At the ML-HSE06 level, W on Ta's site in AgTaO3 (space group R-3c) (remark: further charges may be stable) shows a (+/0) donor level above the valence band of 2.9 eV. According to ML-r²SCAN+rVV10, PdK2TeS (space group #8) has a formation energy from the elements of -1.0 eV per atom. At the ML-HSE06 level, V2TiScO6 (space group #146) shows an electronic contribution to the dielectric constant of 7.0. According to ML-r²SCAN with hybrid band edges, GaN with an amorphous Tb0.4Lu0.6O2 overlayer (remark: a learned potential made the glass; this method failed a lab check; 4f levels left out) has a conduction-band offset ΔE_c (insulator relative to the semiconductor) of 1.6 eV. According to ML-r²SCAN+rVV10 with HSE06 band edges, a film of Al6Ge5(10-11) on trigonal GeO2(10-10) has a VBM of the film relative to the substrate of 4.3 eV. At the ML-r2SCAN level, a MgThB2O6(01-12) slab (space group #148) shows an ionization energy of 7.3 eV. At the ML-r2SCAN level, FeZn3BeTe4S (space group #1) shows a shear elastic modulus of 26 GPa. According to ML-r²SCAN+rVV10 with HSE06 band edges, a Nb dopant on a W site (Nb_W) in WS2 (space group #194) (remark: further charges may be stable) has a (0/-) acceptor level above the valence band of 0.1 eV. At the ML-r2SCAN level, Rb3O4Pt (space group #71) shows a hole effective mass of 10 m_0. According to ML-r2SCAN, Ba2HfGe7O18 (space group R-3) (at 300 K) has a lattice contribution to thermal conductivity in the isotopically pure limit of 5 W/m·K. According to ML-r²SCAN+U, with HSE06's ε∞, Li2NiMn(PO4)2 (space group Pmc21) has a total (electronic + ionic) dielectric constant of 8. At the ML-r2SCAN level, GaIn2O2 (space group #164) shows a formation energy from the elements of -1.2 eV per atom. According to ML-r²SCAN+rVV10, the Cu(111)–1L BiOBr interface has a rigid work of separation of 0.4 J/m^2. According to ML-HSE06, BaMn3V4AgP4O24 (space group P-1) has an electronic contribution to the dielectric constant of 3.7. According to ML-r²SCAN+U, CaMnO4Se (space group #1) has a formation energy from the elements of -2.0 eV per atom. According to ML-r2SCAN, Cr3Te2Se (space group P-3m1) has a room-temperature resistivity of 67 μΩ cm. At the ML-HSE06 level, Na3TeO (space group P21/c) shows a predicted band-gap energy of 2.0 eV. At the ML-HSE06 + SOC level, the CdTe0.6875Se0.3125/InSb heterojunction (substrate: CdSe0.6875Te0.3125(110)) (remark: this method failed a lab check) shows a VBM of the first layer relative to the second layer of -1.0 eV. At the ML model of the study of a defect (r²SCAN, against HSE06's band edges, with one trapped carrier's self-interaction removed) level, K in an interstitial position (K_i) in Al2Bi2SrO7 (space group #155) (remark: further charges may be stable) shows a defect formation energy E_f (E_F at midgap, most favorable chemical potentials) of 1.2 eV. According to ML-r²SCAN+rVV10, Cs2TeS4 (space group #12) has a hole effective mass of 1.2 m_0. At the ML-r²SCAN with HSE06's shift level, amorphous P46Ge54 (remark: a learned potential made the glass; this method failed a lab check) shows a predicted E_Tauc of 0.7 eV. According to ML-r²SCAN+rVV10, SiNiGeP14IrOs2 (space group #14) has a formation energy from the elements of -0.4 eV per atom. At the ML-r2SCAN level, the gallium–magnesium anti-site defect pair in GaMgSiN3 (space group #9) (charge: 0) shows a site-exchange energy for two neighboring atoms of 0.6 eV. According to ML-r2SCAN, germanium dissolved at low concentration in Nb has a heat of solution ΔH_sol from the pure element of -1.0 eV.